Machine-learning estimates, not calculations

InGaZnO4 (indium gallium zinc oxide) (P2/m), P incorporated on the Zn sublattice neighboring Re incorporated on the Zn sublattice, alloy in an ordered configuration
functional: ML-HSE
Eb (positive = bound) for (P_Zn-Re_Zn)^5+ from P_Zn^3+ + Re_Zn^2+: -1.45 eV

rutile titanium(IV) oxide (P42/mnm), vacancy-assisted diffusion of substitutional Cu on Ti sites, -6 charge state
functional: ML-r²SCAN
migration barrier: 1.6 eV

GaAs (gallium monoarsenide), interstitial F neighboring interstitial H
functional: surrogate HSE
Eb (positive = bound) for EF at midgap: 0.95 eV

ZnO (zinc monoxide), interstitial K neighboring interstitial Ni
functional: surrogate HSE
remark: shallow levels aren't counted
Ec − ε(3+/2+): 2.04 eV

monoclinic ZrO2 (P21/c), Cd on Zr's site next to Cl on O's site
functional: ML-estimated HSE
remark: shallow levels aren't counted
ε(-/2-) − Ev: 5.15 eV

4H-carborundum (P63mc), Fe incorporated on the Si sublattice neighboring Mg incorporated on the Si sublattice
functional: estimated HSE
Eb (positive = bound) for EF at the CBM: -0.87 eV

corundum (aluminum(III) oxide), C incorporated on the Al sublattice neighboring interstitial Li
functional: ML-predicted HSE
remark: shallow levels aren't counted
ε(3+/2+) − Ev: 0.16 eV

quartz-type germanium(IV) oxide, Mo incorporated on the Ge sublattice neighboring a vacant Ge site
functional: ML-HSE
Eb (positive = bound) for neutral pair from neutral constituents: 2.9 eV

C54 titanium disilicide (Fddd), vacancy-assisted diffusion of substitutional Ni on Si sites
functional: ML-predicted r²SCAN
migration barrier: 1.17 eV

beta-trisilicon tetranitride, Ag incorporated on the Si sublattice neighboring Be incorporated on the Si sublattice
functional: ML-predicted HSE
Eb (positive = bound) for EF at the VBM: 1.39 eV

m-hafnium(IV) oxide, As incorporated on the O sublattice neighboring Li incorporated on the Hf sublattice
functional: ML-estimated HSE
Eb (positive = bound) for (As_O-Li_Hf)^4+ from As_O^5+ + Li_Hf^-: 6.04 eV

α-quartz silicon(IV) oxide, Cd incorporated on the Si sublattice neighboring Ga incorporated on the Si sublattice
functional: ML-estimated HSE
Eb (positive = bound) for EF at the CBM: -2 eV

GaP (gallium monophosphide), Ti incorporated on the Ga sublattice neighboring interstitial H
functional: ML-estimated HSE
remark: shallow levels aren't counted
ε(0/-) − Ev: 1.65 eV

MgO (Fm-3m), F on O's site next to Y on Mg's site
functional: ML-predicted HSE
remark: shallow levels aren't counted
ε(2+/+) − Ev: 5.69 eV

cubic BAs (F-43m), Se on As's site next to interstitial K
functional: surrogate HSE
remark: shallow levels aren't counted
ε(2+/0) − Ev: 1.15 eV

Si (elemental silicon), interstitial Cr neighboring interstitial Mn
functional: surrogate HSE
Eb (positive = bound) for (Cr_i-Mn_i)^2+ from Cr_i^+ + Mn_i^+: 0.35 eV

bixbyite yttrium sesquioxide (Ia-3), vacancy-assisted diffusion of substitutional Si on O sites, neutral
functional: ML-r²SCAN
migration barrier: 2.52 eV

CuAu-I ordered InGaAs2 (P-4m2), interstitial Cl next to interstitial Cu, an ordered alloy
functional: ML-HSE
Eb (positive = bound) for neutral pair from neutral constituents: 0.9 eV

rhombohedral lanthanum aluminium oxide, Ge incorporated on the La sublattice neighboring a vacant O site
functional: ML-predicted HSE
Eb (positive = bound) for (Ge_La-Va_O)^- from Ge_La^- + Va_O^0: 0.85 eV

cubic scandium sesquioxide, C incorporated on the Sc sublattice neighboring In incorporated on the Sc sublattice
functional: surrogate HSE
Eb (positive = bound) for EF at midgap: 0.33 eV

zinc-blende ZnS (F-43m), diffusion of interstitial Ge, +1 charge state
functional: ML-predicted r²SCAN
migration barrier: 0.74 eV

GaN (gallium mononitride), C incorporated on the Ga sublattice neighboring interstitial Li
functional: ML-estimated HSE
Eb (positive = bound) for (C_Ga-Li_i)^0 from C_Ga^+ + Li_i^+ + 2 e⁻: 0.95 eV

bixbyite diindium trioxide (Ia-3), Nb incorporated on the In sublattice neighboring Sc incorporated on the In sublattice
functional: surrogate HSE
Eb (positive = bound) for neutral pair from neutral constituents: 0.15 eV

cuprite red copper oxide (Pn-3m), diffusion of interstitial Re, +2 charge state
functional: ML-predicted HSE
migration barrier: 1.25 eV